ML estimates.

Calculations on a substitutional Sr impurity at the Ag site in CsAg5Te3 [No. 136] (in the growth that favours it most) with ML-r2SCAN+rVV10 with HSE06 band edges (remark: further charges may be stable) yield a formation energy with the Fermi level at midgap of 1.3 eV.
With an ML model of the study of a defect (r2SCAN+rVV10, against HSE06's band edges), we obtain for interstitial H in RhSiSe3 [R-3] (remark: further charges may be stable) an energy of formation of the defect with the Fermi energy at the gap centre, in the growth limit that favours it of 1.6 eV.
With ML-r2SCAN+rVV10, we obtain for Ca3CdSe4 [No. 139] a mean κ_lat at 300 K with no phonon–isotope scattering (r2SCAN phonon BTE) of 6 W/(m K).
Calculations on non-crystalline calcium aluminum oxide (Al/(Ca+Al) = 0.42) with ML-r2SCAN+rVV10 (remark: a learned potential made the glass) yield a Young's modulus of 86 GPa.
With ML-r2SCAN+D4, we obtain for the (10-10) iridium ditelluride surface [No. 164] a WF of 4.9 eV.
Calculations on non-crystalline hafnium silicon aluminum oxide (Si/(Hf+Si+Al) = 0.32, Al/(Hf+Si+Al) = 0.11) with ML-r2SCAN+rVV10 (remark: a learned potential made the glass) yield a formation energy per atom (E_form) of -3.4 eV atom⁻¹.
With ML-r2SCAN+rVV10, we obtain for the (001) surface of CuMn2PSe2 [I-4m2] an E_vac − E_VBM of 5.4 eV.
Calculations on the (0 2 3) Hf5AlPt3 surface [No. 12] with ML-RPBE yield a RPBE ΔE_ads(*H) of -0.9 eV.
Calculations on P6322 CaTa4O11(11-20) on Fm-3m LiBr(100) with ML-r2SCAN+rVV10 (remark: this method failed a lab check) yield a W_sep of 0.7 J/m².
Calculations on non-crystalline aluminum germanium silicon boron oxide (Ge/(Al+Ge+Si+B) = 0.26, Si/(Al+Ge+Si+B) = 0.2, B/(Al+Ge+Si+B) = 0.11) with ML-r2SCAN+rVV10 (remark: a learned potential made the glass) yield a Young's modulus of 80 GPa.
Calculations on Ti3Cd/HfSiO4 with ML-DFT-r2SCAN (remark: a learned potential made the glass; this method failed a lab check) yield an effective workfunction Φ_eff of 3.9 eV.
With ML-DFT-r2SCAN, we obtain for Sr3Ba/Al2O3 (remark: a learned potential made the glass; this method failed a lab check) an effective workfunction Φ_eff of 3.3 eV.
Calculations on a substitutional Sn impurity at the In site in InGaO3 [No. 148] with ML-DFT-HSE06 (remark: further charges may be stable) yield a (+/0) charge transition level above the VBM of 3.4 eV.
With ML-r2SCAN with HSE06 band edges, we obtain for a substitutional C impurity at the As site in MgAs2 [No. 98] (remark: further charges may be stable) a (+/0) charge transition level above the VBM of 0.4 eV.
Calculations on the (0001) surface of GaRu3 [P63/mmc] with ML-DFT-r2SCAN yield a surface formation energy of 1.9 J/m².
With ML-r2SCAN+U, we obtain for the (1 1 1) CoNi2Pd2SO10 surface [No. 21] (from the bulk band edges) an E_vac − E_VBM of 6.5 eV.